Predictions of a model fitted to DFT for known or invented materials (not simulated directly).

formula & functional & result \\
\hline
Pt dissolved in Au at 550 K & ML-r2SCAN & free energy of grain boundary segregation -0.06 eV \\
phosphorene monolayer supported on graphite & ML-r²SCAN+rVV10 & rigid work of separation 0.34 J m⁻² \\